1. Si28.5Y13.4O20.3N37.8 glass: ML-r2SCAN+rVV10 (remark: a learned potential made the glass) formation energy -2.00 eV/atom
2. Sn-Y-Ti-Si-O glass (cation ratio Sn:Y:Ti:Si = 54:19:19:8): ML-r2SCAN+rVV10 (remark: a learned potential made the glass) formation energy -2.54 eV/atom
3. amorphous Mo58Al42 oxide: ML-r2SCAN+rVV10 (remark: a learned potential made the glass) formation energy -2.61 eV/atom
4. (Te0.85Si0.15)O2 glass: ML-r2SCAN+rVV10 (remark: a learned potential made the glass) formation energy -1.35 eV/atom
5. non-crystalline cobalt-hafnium-silicon (69 at.% Co, 22 at.% Hf and 9 at.% Si): ML-r2SCAN (remark: a learned potential made the glass) formation energy -0.16 eV/atom
6. La-Sr-Hf-Al-O glass (cation ratio La:Sr:Hf:Al = 35:30:24:11): ML-r2SCAN+rVV10 (remark: a learned potential made the glass) formation energy -3.53 eV/atom
7. In-Zn-Al-Ga-O glass (cation ratio In:Zn:Al:Ga = 64:22:9:5): ML-r2SCAN+rVV10 (remark: a learned potential made the glass) formation energy -1.88 eV/atom
8. amorphous Si23Ge77: ML-r2SCAN+rVV10 (remark: a learned potential made the glass) formation energy 0.19 eV/atom
9. Zr22.9Al19.5O23.1N34.6 glass: ML-r2SCAN+rVV10 (remark: a learned potential made the glass) formation energy -2.24 eV/atom
10. germanium-tellurium-selenium glass (9 at.% Ge, 27 at.% Te and 64 at.% Se): ML-r2SCAN+rVV10 (remark: a learned potential made the glass) formation energy 0.02 eV/atom
11. tin-tellurium-sulfur glass (24 at.% Sn, 21 at.% Te and 55 at.% S): ML-r2SCAN+rVV10 (remark: a learned potential made the glass) formation energy -0.18 eV/atom
12. Hf21.9Mg12.7Si5.2O47N13.2 glass: ML-r2SCAN+rVV10 (remark: a learned potential made the glass) formation energy -2.96 eV/atom
13. amorphous B55N35H10 at 2.910 g/cm³: ML-r2SCAN+rVV10 (remark: a learned potential made the glass) formation energy -0.53 eV/atom
14. amorphous W44B41Si15: ML-r2SCAN (remark: a learned potential made the glass) formation energy 0.07 eV/atom
15. amorphous La68Pb32 oxide: ML-r2SCAN+rVV10 (remark: a learned potential made the glass) formation energy -2.91 eV/atom
16. Bi/Al-doped SiO2 glass (17 cation % Bi and 3 cation % Al): ML-r2SCAN+rVV10 (remark: a learned potential made the glass) formation energy -2.75 eV/atom
17. amorphous Ge30Sb32Se38: ML-r2SCAN+rVV10 (remark: a learned potential made the glass) formation energy -0.04 eV/atom
18. W-doped HfO2 glass (9 cation % W): ML-r2SCAN+rVV10 (remark: a learned potential made the glass) formation energy -3.54 eV/atom
19. Mg51.5O42.7N5.8 glass: ML-r2SCAN+rVV10 (remark: a learned potential made the glass) formation energy -2.47 eV/atom
20. amorphous Mo56Mn20Cu24: ML-r2SCAN (remark: a learned potential made the glass) formation energy 0.32 eV/atom
21. Sn-Zn-Ti-O glass (cation ratio Sn:Zn:Ti = 65:20:15): ML-r2SCAN+rVV10 (remark: a learned potential made the glass) formation energy -1.96 eV/atom
22. tantalum-silicon-selenium glass (30 at.% Ta, 7 at.% Si and 63 at.% Se): ML-r2SCAN+rVV10 (remark: a learned potential made the glass) formation energy -0.78 eV/atom
23. Mg-doped In2O3 glass (24 cation % Mg): ML-r2SCAN+rVV10 (remark: a learned potential made the glass) formation energy -1.98 eV/atom
24. amorphous H49Fe51 at 1.691 g/cm³: ML-r2SCAN+rVV10 (remark: a learned potential made the glass) formation energy 0.18 eV/atom